# Predictions of a model fitted to DFT

We ran ML-r²SCAN on amorphous SiTaYON (18.6 at.% Si, 11.1 at.% Ta, 6.1 at.% Y, 45 at.% O and 19.3 at.% N) (remark: a learned potential made the glass) and found that its formation energy is -2.43 eV atom⁻¹.
When amorphous GaYLaON (30.5 at.% Ga, 10 at.% Y, 3 at.% La, 39 at.% O and 17.5 at.% N) is calculated with ML-r²SCAN (remark: a learned potential made the glass), the formation energy is -2.12 eV atom⁻¹.